compound; symmetry; theory; reflectance R (hν < Eg)
triclinic Ba2AlNbSe6; P1, triclinic; ML-r²SCAN; 0.219
Ta9AsO25; I-4; ML-HSE; 0.125